Surrogate-model predictions

3C-SiC, substitutional O on the C sublattice beside a N_Si substitution by estimated HSE06 → binding energy at E_F = mid-gap 1.06 eV
alpha-quartz GeO2 [P3121], Sn on Ge's site next to interstitial vanadium (V, which isn't a vacancy) by ML-estimated HSE06 (remark: shallow levels aren't counted) → (+2/+1) defect level above the top of the valence band 2.99 eV
hexagonal La2O3, Na at an interstitial site in the first coordination shell of the Ni_i defect by ML-predicted HSE06 → stabilization energy of the pair in Na_i(+1) + Ni_i(+2) → Na_i–Ni_i(+3) -0.1 eV
bulk 2H-WS2, F at a site normally held by S directly beside the N_S substitutional defect by estimated HSE06 → binding energy at E_F = mid-gap 0.84 eV
HfO2 [Pca21], Cd on the Hf site paired with a Hf vacancy in charge state -6, polar orthorhombic by ML-HSE06 → energy barrier for diffusion (excluding formation) 2.41 eV
α-Al2O3, C_i-Cr_i pair by ML-predicted HSE06 (remark: shallow levels aren't counted) → ε(+4/+3) above the valence band maximum 1.61 eV
SiGe, ordered as zinc blende (the real alloy is random), As_Si-Fe_i complex by estimated HSE06 (remark: shallow levels aren't counted) → ε(+1/0) measured down from the conduction band edge 0.04 eV
zinc-blende InP, Mg on In's site next to interstitial C by ML-HSE06 (remark: shallow levels aren't counted) → ε(+1/0) above the valence band maximum 0.87 eV
monoclinic ZrO2, Mg substituting for Zr paired with one Li atom in an interstitial position at nearest-neighbour distance by estimated HSE06 (remark: shallow levels aren't counted) → ε(+1/-1) − E_V 1.08 eV
garnet Y3Al5O12, C_O bound to a nearest-neighbour O vacancy in charge state -2 by surrogate r2SCAN → long-range migration barrier 3.42 eV
rutile SnO2, Be_Sn-Ca_Sn complex by ML-predicted HSE06 (remark: shallow levels aren't counted) → transition level for +1/0 relative to the VBM 0.41 eV
CuAu-I ordered InGaAs2, Fe on Ga's site next to Si on In's site, an ordered alloy by estimated HSE06 → defect-pair binding energy for Fe_Ga(-1) + Si_In(+1) → Fe_Ga–Si_In(0) 0.31 eV